These calculated values have been blurred a little, so none is exact

When one B atom in place of a host Si atom and a single B atom replacing Si side by side in β-Si3N4 is calculated with approximate HSE06 (remark: the host may rearrange around B_Si–B_Si(0)), the neutral complex dissociation energy is 1.2 eV.
When Mg on the Al sublattice with C occupying one Al site as its nearest neighbour in α-Al2O3 is calculated with approximate HSE06 (remark: C_Al–Mg_Al(-6) can rearrange into a lower defect; C_Al–Mg_Al(-6) has rearranged away from the named sites; the host may rearrange around C_Al–Mg_Al(-6); some electrons of C_Al–Mg_Al(-6) may be the host's own; C_Al–Mg_Al(-6) may not be converged; the host may rearrange around C_Al(-3)), the binding energy of the pair in charge state -6 is -0.45 eV.
We ran approximate HSE06 on substitutional In on the Si site paired with substitutional In on the Si site at nearest-neighbour distance in diamond cubic Si and found that its binding energy (positive if they attract) (In_Si(-1) + In_Si(0) → In_Si–In_Si(-1)) is 0.14 eV.
We ran approximate HSE06 on substitutional C on the N site and Ga occupying one Al site side by side in wurtzite AlN and found that its binding energy at E_F = the conduction band's bottom is 0.23 eV.
When the Sc monovacancy next to the Mg-on-Sc substitution in bixbyite Sc2O3 is calculated with approximate HSE06, the charge-neutral pair binding energy is 1.53 eV.
We ran approximate HSE06 on a C atom occupying an O site paired with N in place of one O atom in monoclinic HfO2 (P21/c) (remark: a level of C_O–N_O may be missing) and found that its binding energy (positive if they attract) (C_O(+3) + N_O(-1) → C_O–N_O(+2)) is 2.34 eV.